Rough figures, taken from calculations and perturbed at random

| crystal | space group | case | method | remark | result |
|---|---|---|---|---|---|
| α-Al2O3 | R-3c, No. 167 | (Ca_Al + Cu_i) complex | approximate HSE | - | binding energy (positive if they attract) (Ca_Al(-1) + Cu_i(+2) → Ca_Al–Cu_i(+1)) 0.57 eV |
| monoclinic HfO2 | - | (C_O + Sn_Hf) complex | approximate HSE | - | transition level above valence band (+2/-2) 3.1 eV |
| 3C-SiC | - | interstitial Al (Al_i) diffusion, 3+ charge state | approximate HSE | - | migration barrier (in all three dimensions) 2.6 eV |
| m-ZrO2 | - | (Mg_Zr + Ti_Zr) complex | approximate HSE | the host may rearrange around Mg_Zr–Ti_Zr(+1) | transition level below conduction band (+1/0) 4.73 eV |